Predictions of a model fitted to DFT for materials that may not exist.

Task: estimate the ML-r2SCAN+rVV10 result for rhombohedral LiPbZnTaO6 [R3].
Answer: average electron effective mass 0.6 m0

Task: estimate the ML-r2SCAN+rVV10 result for triclinic HfGa5Ge5H5O3 [P-1].
Answer: average electron effective mass 0.3 m0

Q: What does ML-r2SCAN+rVV10 give for C20H10O4 [P-1]?
A: The average electron effective mass is 4 m0.

Task: estimate the ML-r2SCAN+rVV10 result for tetragonal Li2BeI4 [I-42m].
Answer: average electron effective mass 0.7 m0

Q: What does ML-r2SCAN+rVV10 give for orthorhombic Ra2BiAlSe5 [Cmc21]?
A: The average electron effective mass is 0.4 m0.

Q: What does ML-r2SCAN+rVV10 give for monoclinic As6H10N4O6 [C2/c]?
A: The average electron effective mass is 1.1 m0.

Task: estimate the ML-r²SCAN result for cubic KSnGaO3 [P213].
Answer: average electron effective mass 1.1 m0

Q: What does ML-r²SCAN give for orthorhombic Ag3GaSiO5 [C2221]?
A: The average electron effective mass is 0.5 m0.

Task: estimate the ML-r2SCAN+U+rVV10 result for monoclinic KPuV3S2O13 [P21].
Answer: average electron effective mass 20 m0

Q: What does ML-r2SCAN+U give for orthorhombic SrCaFe2S5 [Pna21]?
A: The average electron effective mass is 11 m0.

Task: estimate the ML-r2SCAN+rVV10 result for monoclinic KGaBr4 [P21/c].
Answer: average electron effective mass 0.5 m0

Task: estimate the ML-r2SCAN, without spin-orbit coupling, over all directions result for C10H8O4 [C2/c].
Answer: average electron effective mass 4 m0

Q: What does ML-r²SCAN give for ScAl3N4 [P-1]?
A: The average electron effective mass is 0.8 m0.

Q: What does ML-r2SCAN+rVV10 give for monoclinic Te2AsPS [P21]?
A: The average electron effective mass is 0.5 m0.

Task: estimate the ML-r2SCAN+U result for K3TiF6 [Immm].
Answer: average electron effective mass 18 m0

Q: What does ML-r²SCAN give for GaTaO4 [C2/m]?
A: The average electron effective mass is 1.5 m0.